Estimates for ideal, clean interfaces

| Crystal | Functional | Remark | Work of separation per unit area [J/m^2] |
|---|---|---|---|
| tetragonal tantalum phosphide (103) grown on fluorite-type nickel disilicide (111) | surrogate r2SCAN+rVV10 | - | 1.85 |
| hexagonal niobium diboride (0001) grown on orthorhombic Ge<sub>2</sub>ON<sub>2</sub>(110) | surrogate r2SCAN+rVV10 | this method failed a lab check: work of separation | 3.08 |
| fcc rhodium(110) grown on monoclinic niobium diantimonide (10-1) | surrogate r2SCAN+rVV10 | - | 3.37 |
| fcc silver(100) grown on tetragonal dititanium nitride (111) | surrogate r2SCAN+rVV10 | - | 2.87 |
| orthorhombic perovskite sodium magnesium fluoride (010) grown on pyroxene-type BiGaO<sub>3</sub>(001) | surrogate r2SCAN+rVV10 | - | 0.98 |
| cubic TbNiSb(100) grown on cubic barium sulfide (100) | surrogate r2SCAN+rVV10 | - | 1.26 |
| Fm-3m Pd(111) on P-43m Cu3VS4(100) | surrogate r2SCAN+rVV10 | this method failed a lab check: work of separation | 1.58 |
| tetragonal Hf<sub>2</sub>Ge(211) grown on orthorhombic dicobalt silicide (001) | surrogate r2SCAN+rVV10 | - | 3.9 |
| Fm-3m Pd(111) on P4/nmm CuMnAs(001) | surrogate r2SCAN+rVV10 | - | 3.94 |
| CrB-type tantalum monoboride (111) grown on tetragonal silver indium selenide (101) | surrogate r2SCAN+rVV10 | this method failed a lab check: work of separation | 1.91 |
| orthorhombic molybdenum trioxide (100) grown on orthorhombic V<sub>2</sub>MoO<sub>8</sub>(010) | surrogate r2SCAN+rVV10 | - | 0.51 |
| α-MoB(001) grown on cubic ruthenium aluminide (110) | surrogate r2SCAN+rVV10 | - | 4.95 |